Estimated by a model fitted to DFT

When an As_O-Ta_Hf pair in HfO2 (#29) is calculated with ML-hybrid DFT (HSE06), the binding energy (positive if they attract) (Fermi level at mid-gap) is 0.82 eV.
We ran ML-DFT (r2SCAN) on interstitial copper diffusion in 4H-CSi (+2 charge state) and found that its migration barrier is 1.73 eV.
We ran ML-predicted hybrid DFT (HSE06) on a Li_Al-Va_O pair in θ-Al2O3 (#12) and found that its binding energy (positive if they attract) (Li_Al(-2) + v_O(0) → Li_Al–v_O(-2)) is 0.45 eV.